Estimated by a model fitted to DFT

Task: estimate the ML-predicted r²SCAN+rVV10 result for a cubic SrHg(111)/cubic Ta(100) stack.
Answer: work of separation 2.13 J/m²

Task: estimate the ML-predicted r²SCAN+rVV10 result for Pnma Pt2Ge3(201) on P4/nmm Ta2Se(001).
Answer: work of separation 0.67 J/m²

Q: What does ML-predicted r²SCAN+rVV10 give for a hexagonal LaCu₂(101̄0)/orthorhombic YSi(001) stack?
A: The work of separation is 2.7 J/m².

Task: estimate the ML-predicted r²SCAN+rVV10 result for In(101) on a Ru-terminated caesium chloride-structured RuSi(111) substrate (remark: this method has passed no lab check, and failed one on pairs that react).
Answer: work of separation 2.53 J/m²

Q: What does ML-predicted r²SCAN+rVV10 give for a cubic TiIr₃(110)/monoclinic Lu₂WO₆(101) stack (remark: this method failed a lab check: work of separation)?
A: The work of separation is 2.1 J/m².

Task: estimate the ML-predicted r²SCAN+rVV10 result for a rhombohedral Sb₂Te₃(0001)/hexagonal BaAgSb(0001) stack.
Answer: work of separation 0.48 J/m²

Q: What does ML-predicted r²SCAN+rVV10 give for P21 Te2O5(100) on Fdd2 PtF4(010)?
A: The work of separation is 0.91 J/m².

Task: estimate the ML-predicted r²SCAN+rVV10 result for P63/mmc Ti2InN(0001) on P4/mmm FePt(101).
Answer: work of separation 4.96 J/m²

Q: What does ML-predicted r²SCAN+rVV10 give for a trigonal Ta₂C(011̄1)/cubic CsPbBr₃(100) stack (remark: this method failed a lab check: work of separation)?
A: The work of separation is 1.1 J/m².

Q: What does ML-predicted r²SCAN+rVV10 give for a tetragonal Pd₄S(100)/cubic Ag(111) stack?
A: The work of separation is 2.88 J/m².

Task: estimate the ML-predicted r²SCAN+rVV10 result for F-43m LuNiSb(110) on P212121 BaGeO3(001).
Answer: work of separation 0.97 J/m²

Task: estimate the ML-predicted r²SCAN+rVV10 result for Fm-3m Pb(110) on I-42m Cu2CdSnTe4(001) (remark: this method failed a lab check: work of separation).
Answer: work of separation 0.55 J/m²

Q: What does ML-predicted r²SCAN+rVV10 give for a cubic Co₂MnSi(110)/hexagonal PtSn(101̄1) stack?
A: The work of separation is 2.89 J/m².

Task: estimate the ML-predicted r²SCAN+rVV10 result for Ir(111) on a ZrO₂(100) (polar orthorhombic hafnia type) substrate (remark: this method failed a lab check: a work of adhesion's change between two substrates).
Answer: work of separation 1.42 J/m²

Q: What does ML-predicted r²SCAN+rVV10 give for a cubic NbC(100)/cubic Pb(111) stack?
A: The work of separation is 0.98 J/m².

Q: What does ML-predicted r²SCAN+rVV10 give for C2/c Ta6S(001) on I4/mcm Ta2B(211)?
A: The work of separation is 4.64 J/m².

Q: What does ML-predicted r²SCAN+rVV10 give for Pm-3m NdHg(111) on Fd-3m SrPd2(111)?
A: The work of separation is 2.39 J/m².

Task: estimate the ML-predicted r²SCAN+rVV10 result for I41/amd BaCu2O2(001) on I4/mmm Rb2HgO2(001).
Answer: work of separation 1.03 J/m²

Q: What does ML-predicted r²SCAN+rVV10 give for a hexagonal WC(101̄0)/orthorhombic BaTiO₃(010) stack (remark: this method failed a lab check: work of separation)?
A: The work of separation is 1.26 J/m².

Q: What does ML-predicted r²SCAN+rVV10 give for a monoclinic MoO₂(100)/cubic SrHg(111) stack?
A: The work of separation is 1.54 J/m².

Task: estimate the ML-predicted r²SCAN+rVV10 result for a cubic PbTe(110)/tetragonal AgInSe₂(101) stack.
Answer: work of separation 0.54 J/m²

Q: What does ML-predicted r²SCAN+rVV10 give for a cubic NiMnSb(111)/hexagonal Os(0001) stack?
A: The work of separation is 4.13 J/m².

Task: estimate the ML-predicted r²SCAN+rVV10 result for a hexagonal AlB₂(0001)/cubic GaAs(111)A stack (remark: this method failed a lab check: work of separation).
Answer: work of separation 1.56 J/m²

Q: What does ML-predicted r²SCAN+rVV10 give for a cubic CdS(110)/cubic LiF(100) stack?
A: The work of separation is 0.25 J/m².

Task: estimate the ML-predicted r²SCAN+rVV10 result for a hexagonal Pt₂Ge(101̄0)/hexagonal Zn(0001) stack.
Answer: work of separation 2.48 J/m²

Q: What does ML-predicted r²SCAN+rVV10 give for a tetragonal MoO₂(101)/monoclinic SnNb₂O₆(100) stack (remark: this method failed a lab check: work of separation)?
A: The work of separation is 0.96 J/m².

Q: What does ML-predicted r²SCAN+rVV10 give for a hexagonal AuSn(0001)/tetragonal TiAl(101) stack?
A: The work of separation is 2.76 J/m².

Q: What does ML-predicted r²SCAN+rVV10 give for a cubic Cs(110)/tetragonal Fe₂B(001) stack?
A: The work of separation is 0.96 J/m².

Task: estimate the ML-predicted r²SCAN+rVV10 result for a tetragonal Ta₄N₅(001)/cubic K₂Te(111) stack (remark: this method failed a lab check: work of separation).
Answer: work of separation 0.62 J/m²

Q: What does ML-predicted r²SCAN+rVV10 give for a cubic HfN(100)/cubic YSb(100) stack?
A: The work of separation is 1.36 J/m².

Task: estimate the ML-predicted r²SCAN+rVV10 result for P-4m2 Si3Ge(112) [diamond structure (110)] on C2/m AlNbO4(20-1).
Answer: work of separation 0.8 J/m²

Q: What does ML-predicted r²SCAN+rVV10 give for Hf(0001) on a M′-fergusonite-structured YTaO₄(1̄11) substrate (remark: this method failed a lab check: a work of adhesion's change between two substrates)?
A: The work of separation is 2.07 J/m².